Estimates for ideal, clean interfaces

When Pt2B(0001) on top of InF3(01-12) is calculated with ML-estimated r2SCAN+rVV10 (remark: this method failed a lab check: work of separation), the work of separation is 0.96 J/m². When P63/m Nb3Se4(10-10) on P213 RuGe(110) is calculated with ML-estimated r2SCAN+rVV10 (remark: this method failed a lab check: work of separation), the work of separation is 1.58 J/m². When Pd3B(001) on top of Y2C(10-14) is calculated with ML-estimated r2SCAN+rVV10, the work of separation is 2.94 J/m². We ran ML-estimated r2SCAN+rVV10 on Pm-3m HoMg(100) on Pm-3m YbIn(100) and found that its work of separation is 2.66 J/m². When HfGeO4(001) on top of SiC2N4(100) is calculated with ML-estimated r2SCAN+rVV10, the work of separation is 1.21 J/m². We ran ML-estimated r2SCAN+rVV10 on Nb(110) on TaN(11−20) (ε-TaN structure) (remark: this method has passed no lab check, and failed one on pairs that react) and found that its work of separation is 3.88 J/m². When C2/m Hf2Te(100) on Fm-3m NiSi2(111) is calculated with ML-estimated r2SCAN+rVV10, the work of separation is 2.03 J/m². We ran ML-estimated r2SCAN+rVV10 on the CuZn(110)–BeAl2O4(100) (olivine type) interface (remark: this method failed a lab check: a work of adhesion's change between two substrates) and found that its work of separation is 1.31 J/m². When Cmcm CaAg(001) on Pm-3m TiIr3(110) is calculated with ML-estimated r2SCAN+rVV10, the work of separation is 3.36 J/m². We ran ML-estimated r2SCAN+rVV10 on Pm-3m MgPd(111) on Fm-3m LaMg3(111) and found that its work of separation is 2.82 J/m². When I4/mcm Mo2B(001) on C2/c Cu6Sn5(001) is calculated with ML-estimated r2SCAN+rVV10, the work of separation is 3.2 J/m². We ran ML-estimated r2SCAN+rVV10 on C2/m CuAl(001) on Cmcm ScSi(010) and found that its work of separation is 2.65 J/m². When YTaO4(010) on top of RbHoS2(0001) is calculated with ML-estimated r2SCAN+rVV10, the work of separation is 0.21 J/m². We ran ML-estimated r2SCAN+rVV10 on GeF2(100) on top of MgSiN2(010) and found that its work of separation is 1.36 J/m². We ran ML-estimated r2SCAN+rVV10 on Nb(100) on top of Ca3Ti2O7(100) (remark: this method failed a lab check: work of separation) and found that its work of separation is 1.88 J/m². We ran ML-estimated r2SCAN+rVV10 on YPd3(111) on top of MoC(11-20) and found that its work of separation is 3.77 J/m². We ran ML-estimated r2SCAN+rVV10 on TaMoN(001) on top of Cu3Au(100) and found that its work of separation is 2.04 J/m². When Fm-3m Cu(100) on R-3m Bi4Se3(0001) is calculated with ML-estimated r2SCAN+rVV10, the work of separation is 1.17 J/m². When PbBr2(001) on top of YCuS2(100) is calculated with ML-estimated r2SCAN+rVV10, the work of separation is 0.48 J/m². We ran ML-estimated r2SCAN+rVV10 on Na(100) on top of SrZn2As2(10-11) (remark: this method failed a lab check: work of separation) and found that its work of separation is 0.53 J/m². When Pnma Nb2C(011) on Pnnm CrB4(100) is calculated with ML-estimated r2SCAN+rVV10, the work of separation is 4.51 J/m². We ran ML-estimated r2SCAN+rVV10 on In6WO12(11-20) on top of TlBiS2(01-12) and found that its work of separation is 0.94 J/m². When Ti2AlC(0001) on top of Co2MnGa(100) is calculated with ML-estimated r2SCAN+rVV10, the work of separation is 5 J/m². When Mg2GeO4(110) on top of ZnSe(110) is calculated with ML-estimated r2SCAN+rVV10, the work of separation is 1.39 J/m². When YPt2(110) on top of CuBr(110) is calculated with ML-estimated r2SCAN+rVV10 (remark: this method failed a lab check: work of separation), the work of separation is 1.43 J/m². We ran ML-estimated r2SCAN+rVV10 on LaPb3(111) on top of MnPd(110) and found that its work of separation is 2.05 J/m². When Fm-3m YB12(111) on R3m InSe(0001) is calculated with ML-estimated r2SCAN+rVV10 (remark: this method failed a lab check: work of separation), the work of separation is 0.3 J/m². We ran ML-estimated r2SCAN+rVV10 on P63/mmc Co(0001) on I-42m Cu2HgSiTe4(110) (remark: this method failed a lab check: work of separation) and found that its work of separation is 1.54 J/m². When V3B4(112) on top of Ti2N(110) is calculated with ML-estimated r2SCAN+rVV10, the work of separation is 4.62 J/m². When the TiAl(101)–Sn-ended Zr2SnC(0001) (211 MAX type) interface is calculated with ML-estimated r2SCAN+rVV10 (remark: this method has passed no lab check, and failed one on pairs that react), the work of separation is 2.89 J/m². When Fm-3m Pb(100) on Pbcn Mo2C(101) is calculated with ML-estimated r2SCAN+rVV10, the work of separation is 2.26 J/m². When TaNi3(010) on top of Ru(10-10) is calculated with ML-estimated r2SCAN+rVV10, the work of separation is 5.31 J/m².